Within ML-HSE06 + SOC, the InAs–AlSb₀.₇₅As₀.₂₅ heterointerface on a (001) AlAs₀.₈₇₅Sb₀.₁₂₅ substrate (remark: this method failed a lab check) is found to have a conduction band offset Ec(AlAs₀.₂₅Sb₀.₇₅) − Ec(InAs) of 0.80 eV.

TlGaC₄N₄ in I4₁/a was studied in ML-r2SCAN+rVV10, where its bulk modulus equals 18.5 GPa.

I4/mcm Co2B(101) on Pmmn Ag3Sn(001) was studied in ML-r2SCAN+rVV10 (remark: this method failed a lab check), where its work per unit area to separate the interface into two free surfaces equals 2.59 J m-2.

Within ML-r2SCAN+rVV10 with HSE06 band edges, the tetragonal WO₃(001)/monoclinic TiS₃(001) interface is found to have a valence band offset Ev(WO₃) − Ev(TiS₃) of -1.97 eV.

The (110) surface of TaRu2Be in Fm-3m was studied in ML-r2SCAN, where its workfunction equals 4.69 eV.

amorphous SiSrAlON (33.1 at.% Si, 6 at.% Sr, 1.2 at.% Al, 31 at.% O and 28.6 at.% N) was studied in ML-r2SCAN with HSE06's shift (remark: a learned potential made the glass; this method failed a lab check), where its predicted Tauc-plot optical bandgap equals 5.05 eV.

Within ML-r2SCAN, Cd₂Ta₂O₇ in Fd3̄m is found to have an electronic dielectric constant of 5.14.

a TaSe₂ contact to 1L BiOCl was studied in ML-r2SCAN+rVV10, where its ideal work of separation (unrelaxed) equals 0.22 J m-2.